Surrogate-model predictions

Compound, Method, Remark, W_sep [J/m^2]
I4/mcm SrS2(100) on I-42d CuGaS2(101), ML-estimated r2SCAN+rVV10, -, 0.84
Fm-3m NbN(100) on Im-3m Li(100), ML-estimated r2SCAN+rVV10, -, 1.65
cubic HfRu(100)/cubic RhSi(100) interface, ML-estimated r2SCAN+rVV10, -, 4.43
cubic CoSi2(111)/L12 ThRh3(111) interface, ML-estimated r2SCAN+rVV10, -, 3.73
Cu(001) deposited on baddeleyite-type HfO2(111), ML-estimated r2SCAN+rVV10, this method failed a lab check: a work of adhesion's change between two substrates, 1.07
V(110) deposited on Nb-terminated Nb2AlC(0001), ML-estimated r2SCAN+rVV10, "this method has passed no lab check, and failed one on pairs that react", 5.3
Fm-3m ZrN(100) on Fm-3m LaBi(100), ML-estimated r2SCAN+rVV10, -, 1.28
body-centered tetragonal In(101)/rock-salt LaBi(100) interface, ML-estimated r2SCAN+rVV10, -, 0.89
monoclinic ScTaO4(110)/cubic GeTe(110) interface, ML-estimated r2SCAN+rVV10, -, 0.43
bcc Mo(111)/monoclinic PbTi3O7(001) interface, ML-estimated r2SCAN+rVV10, this method failed a lab check: work of separation, 2.28
Pm-3m TiRu(110) on P6/mmm VB2(10-12), ML-estimated r2SCAN+rVV10, -, 4.48
Sc(0001) deposited on baddeleyite-type HfO2(111), ML-estimated r2SCAN+rVV10, this method failed a lab check: a work of adhesion's change between two substrates, 2.08
Cu(001) deposited on Si-terminated Mo5Si3(110), ML-estimated r2SCAN+rVV10, "this method has passed no lab check, and failed one on pairs that react", 3.18
trigonal Sc2C(0001)/tetragonal SnO2(101) interface, ML-estimated r2SCAN+rVV10, this method failed a lab check: work of separation, 5.31
R-3m HgIn(01-12) on P63mc BeO(11-20), ML-estimated r2SCAN+rVV10, this method failed a lab check: work of separation, 0.36
cubic SrPd2(111)/hexagonal K3P(10-10) interface, ML-estimated r2SCAN+rVV10, this method failed a lab check: work of separation, 1.08
hexagonal NbB2(0001)/orthorhombic Ru4Si3(001) interface, ML-estimated r2SCAN+rVV10, -, 5.33
tetragonal ScVO4(110)/tetragonal MgF2(100) interface, ML-estimated r2SCAN+rVV10, -, 1.41
orthorhombic Ru4Si3(001)/tetragonal ZrAl3(001) interface, ML-estimated r2SCAN+rVV10, -, 3.71
cubic GaP(111)B/rhombohedral RbLaSe2(0001) interface, ML-estimated r2SCAN+rVV10, -, 0.55
Pm-3m Cu3Au(100) on R-3m Y2C(0001), ML-estimated r2SCAN+rVV10, -, 3.01
L12 HfIr3(111)/hexagonal NbN(10-10) interface, ML-estimated r2SCAN+rVV10, -, 3.19
cubic CoAl(110)/cubic Nb3Sn(110) interface, ML-estimated r2SCAN+rVV10, -, 3.89
tetragonal MgH2(100)/rhombohedral LaAlO3(11-20) interface, ML-estimated r2SCAN+rVV10, -, 1.91